These calculated values have been blurred a little, so none is exact

Task: estimate the approximate HSE06 result for the P_S substitutional defect and F at a site normally held by S on neighbouring sites in molybdenite (MoS2) in P63/mmc (remark: F_S–P_S(-2) has its parts in two layers; at or just beyond a band edge in HSE06).
Answer: ε(-1/-2) referenced to the valence band edge 1.24 eV

Task: estimate the approximate HSE06 result for a P atom occupying a Te site paired with a vacant Te site in zinc-blende CdTe in F-43m (remark: the host may rearrange around P_Te–v_Te(-1)).
Answer: transition level above valence band (+1/-1) 0.74 eV

Task: estimate the approximate HSE06 result for He interstitial [0] in SiGe, ordered as zinc blende (the real alloy is random).
Answer: hopping barrier for long-range diffusion (in all three dimensions) 0.16 eV

Task: estimate the approximate HSE06 result for Mg at a site normally held by Ga next to Te occupying one P site in zinc-blende GaP.
Answer: binding energy (positive if they attract) (Mg_Ga(-1) + Te_P(+1) → Mg_Ga–Te_P(0)) -0.02 eV

Q: What does approximate r2SCAN give for Ar(i) with charge 0 in silicon?
A: The hopping barrier for long-range diffusion (in all three dimensions) is 1.7 eV.

Q: What does approximate HSE06 give for Ag(i)^+1 in crystalline InGaZnO4, with Ga and Zn ordered in rows?
A: The rate-limiting migration barrier (along [0 1 0]) is 0.31 eV.

Task: estimate the approximate HSE06 result for the Al_Y-O_i pair in cubic Y2O3 in Ia-3.
Answer: 0/-2 thermodynamic level (from VBM) 1.81 eV

Q: What does approximate HSE06 give for a vacancy of Si next to interstitial H in 4H-SiC in P63mc (remark: v_Si–H_i can rearrange into a lower defect; v_Si can rearrange into a lower defect)?
A: The fixed-charge binding energy for v_Si(-1) + H_i(-1) → v_Si–H_i(-2) is 3.81 eV.

Q: What does approximate HSE06 give for the C-on-O substitution directly beside the Sc-on-Hf substitution in HfZrO4 in Pc (an ordered alloy)?
A: The binding energy (positive if they attract) (C_O(+2) + Sc_Hf(-1) → C_O–Sc_Hf(+1)) is 0.57 eV.

Q: What does approximate r2SCAN give for the -1 state of diffusing As interstitials in rhombohedral YOF (remark: The lowest form's or the saddle's largest moves, in the smaller cell and then in HSE06, add up to over 0.8 Å, so HSE06's value is less sure)?
A: The migration barrier (in all three dimensions) is 0.87 eV.

Q: What does approximate HSE06 give for a Si_Hf substitution paired with substitutional Zr on the Hf sublattice in polar orthorhombic HfO2?
A: The 0/-1 level relative to the VBM is 4.76 eV.

Task: estimate the approximate HSE06 result for the N_O-Si_Ga pair in beta-Ga2O3 in C2/m (remark: N_O–Si_Ga(+5) is lower with its parts further apart; N_O–Si_Ga(+5) has rearranged away from the named sites; the host may rearrange around N_O–Si_Ga(+5); N_O–Si_Ga(+5) may not be converged).
Answer: E(+5/+2) − E_VBM 0.48 eV

Task: estimate the approximate HSE06 result for B substituting for Ga next to a B atom occupying a Ga site in zinc-blende GaAs.
Answer: binding energy (positive if they attract) (B_Ga(0) + B_Ga(0) → B_Ga–B_Ga(0)) -0.33 eV

Task: estimate the approximate HSE06 result for the 1NN complex of W on the In sublattice with an interstitial H atom in bixbyite In2O3 in Ia-3.
Answer: pair binding energy at total charge +3 -0.33 eV

Q: What does approximate HSE06 give for a complex of a single O vacancy and Sr substituting for La at nearest-neighbour separation in rhombohedral LaAlO3 in R-3c?
A: The thermodynamic 0/-1 level above the valence band is 3.56 eV.

Task: estimate the approximate r2SCAN result for Co(i)^+1 in CaF2 in Fm-3m (fluorite-type, unpaired electrons: 2).
Answer: migration barrier (in all three dimensions) 1.23 eV

Task: estimate the approximate r2SCAN result for Zr migration by the vacancy mechanism in TiN in Fm-3m (rock-salt, on Ti's site, paired with a vacancy of Ti).
Answer: migration energy (in all three dimensions) 4.42 eV

Q: What does approximate HSE06 give for a V_O vacancy next to a H_i interstitial in ZrSiO4 in I41/amd (remark: the atom fills the vacancy)?
A: The binding energy (positive if they attract) (Fermi level at mid-gap) is 1.92 eV.

Task: estimate the approximate r2SCAN result for H_int in bcc Ta.
Answer: migration barrier (in all three dimensions) 0.12 eV

Q: What does approximate HSE06 give for Mg occupying one Zn site in the first coordination shell of one Cl atom in place of a host O atom in wurtzite ZnO in P63mc?
A: The binding energy (positive if they attract) (between neutral defects) is 0.29 eV.

Q: What does approximate HSE06 give for the Li_Al-O_N pair in wurtzite AlN in P63mc?
A: The neutral complex dissociation energy is 5.8 eV.

Task: estimate the approximate HSE06 result for substitutional C on the O sublattice paired with a F atom occupying an O site in alpha-Al2O3.
Answer: E_B (neutral) 5.32 eV

Q: What does approximate HSE06 give for the 1NN complex of one P atom in place of a host N atom with Be substituting for Ga in hexagonal GaN (remark: Be_Ga–P_N can rearrange into a lower defect)?
A: The transition level for 0/-1 relative to the VBM is 0.86 eV.

Task: estimate the approximate HSE06 result for a P_Si substitution next to sulfur replacing an oxygen atom in α-quartz SiO2 in P3221.
Answer: +2/+1 transition level relative to the CBM (downward) 7.24 eV